All values below are estimates from a machine-learned model of what the named method would give, not calculations or measurements. Some random noise has been added.

The value we adopt for the ML-predicted DFT-HSE06 total binding energy (fully separated minus clustered, neutral charge states throughout) of a single Mg2S2V defect in diamond-cubic Ge (Fd-3m) is 6.7 eV.
Next is a dopant-vacancy complex of composition C2In2V in germanium, where ML-predicted DFT-HSE06 puts the total association energy (energy released when the vacancy and all dopants come together, all species neutral) at 1.9 eV.
For the vacancy-dopant cluster Al2V in diamond-cubic Ge (Fd-3m, no. 227) (remark: all defects neutral), we find the ML-predicted DFT-HSE06 total cluster binding energy to be 1.3 eV.
The predicted E_b (energy cost of separating the pair) for neutral pair from neutral constituents for an interstitial iron atom paired with a gold substitutional on germanium in zincblende Si0.5Ge0.5 (ordered alloy), using ML-predicted DFT-HSE06, is about 1.2 eV.
With exchange and correlation described by ML-predicted DFT-HSE06, the binding energy for neutral defects (positive means attraction) for B on Ge's site next to F on Si's site in zinc-blende SiGe (F-43m, an ordered alloy) is 1.4 eV.
The short answer is that the ML-predicted DFT-HSE06 incremental interstitial binding energy for a cluster of two P substituted next to a vacancy in diamond-cubic Ge after capturing an extra vanadium atom between lattice sites (remark: all defects neutral) is 3.8 eV.
[ML-predicted DFT-HSE06] The binding energy (positive if they attract) (between neutral defects) for Mg on Ge's site next to interstitial Au in diamond-cubic Ge (Fd-3m) is about 2.1 eV.
The ML-predicted DFT-HSE06 functional places the incremental interstitial binding energy for vanadium at an interstitial site bound to a vacant site bordered by one Be in substitutional positions in Si (remark: all defects neutral) at about 2.85 eV.
Property: binding energy of the complex (neutral defects, positive = bound); system: Na on Ge's site next to interstitial Ni in diamond-cubic Ge (Fd-3m); ML-predicted DFT-HSE06 value: 3.1 eV.
For the (Mn$_{\mathrm{i}}$–W$_{\mathrm{Si}}$) defect complex in diamond cubic Si (Fd-3m), the binding energy (positive if they attract) (between neutral defects) expected from ML-predicted DFT-HSE06 is 2.2 eV.
ML-predicted DFT-HSE06 trapping energy (energy released when the neutral cluster binds one more neutral interstitial) for interstitial ruthenium added to the dopant-decorated vacancy B4V in diamond-cubic germanium: about 4.05 eV.
Going by ML-predicted DFT-HSE06, the binding energy of the complex for neutral pair from neutral constituents (energy released on pairing) for an interstitial Pd atom adjacent to Au on the Ge site in zinc-blende Si0.5Ge0.5 (ordered mixed crystal) should be about 1.6 eV.
According to ML-predicted DFT-HSE06, the binding energy Eb for neutral defects (positive means attraction) for a nearest-neighbor S_Ge–Zn_i pair in zinc-blende SiGe (ordered alloy) equals 2.1 eV.
In ML-predicted DFT-HSE06, the association energy (isolated defects minus complex) for neutral defects associated with a Co(i)-Ti(i) pair in diamond cubic Si (Fd-3m, cubic) is 1.6 eV.
For a system consisting of the defect in silicon made by adding hydrogen at an interstitial site to a vacancy whose nearest neighbours include four N (remark: all defects neutral), the ML-predicted DFT-HSE06 interstitial trapping energy is about 1.76 eV.
Modelling the dopant-decorated vacancy As3V in Ge (germanium) with an extra gold atom between lattice sites attached with ML-predicted DFT-HSE06, one finds that the interstitial detachment energy (cost of moving the added interstitial far from the cluster, all species neutral) is about 3.6 eV.
For reference, the ML-predicted DFT-HSE06 interstitial trapping energy for one silver atom in an interstitial position bound to a monovacancy with two B substituted in its first shell in diamond-cubic germanium (Fd-3m, No. 227) (remark: all defects neutral) is 3.9 eV.
